Machine-learning estimates, not calculations

Crystal, Space group, Case, Method, Result
3C-carborundum, -, F_{i}-Cl_{C} complex, ML-hybrid DFT (HSE06), pair binding energy (positive means attraction) for Cl_{C}²⁺ + F_{i}¹⁻ -> (Cl_{C}-F_{i})¹⁺ 1.63 eV
hexagonal La2O3, P-3m1, As on O's site next to Cl on O's site, ML-estimated hybrid DFT (HSE06), pair binding energy (positive means attraction) for As_{O}¹⁺ + Cl_{O}¹⁺ -> (As_{O}-Cl_{O})²⁺ 0.46 eV
zinc-blende gallium(III) phosphide, "F-43m, #216", Te_{P}-Li_{Ga} complex, ML-hybrid DFT (HSE06), pair binding energy (positive means attraction) for neutral pair from neutral constituents 3.04 eV
cubic boron monoarsenide, -, Co_{i}-Va_{As} complex, estimated hybrid DFT (HSE06), pair binding energy (positive means attraction) for neutral pair from neutral constituents 2.73 eV
2H-MoS2, P63/mmc, Nb on Mo's site next to interstitial Fe, estimated hybrid DFT (HSE06), pair binding energy (positive means attraction) for Fermi level in the middle of the gap 0.65 eV
wurtzite GaN, P63mc, Ag on Ga's site next to C on Ga's site, estimated hybrid DFT (HSE06), pair binding energy (positive means attraction) for Ag_{Ga}⁰ + C_{Ga}¹⁺ -> (Ag_{Ga}-C_{Ga})¹⁺ 1.27 eV
rutile germanium oxide, "P42/mnm, #136", Sb_{Ge}-B_{Ge} complex, ML-predicted hybrid DFT (HSE06), pair binding energy (positive means attraction) for B_{Ge}¹⁻ + Sb_{Ge}¹⁺ -> (B_{Ge}-Sb_{Ge})⁰ 0.63 eV
fluorite cerium(IV) oxide, -, Si_{Ce}-As_{O} complex, ML-hybrid DFT (HSE06), pair binding energy (positive means attraction) for As_{O}¹⁻ + Si_{Ce}⁰ -> (As_{O}-Si_{Ce})¹⁻ 1.46 eV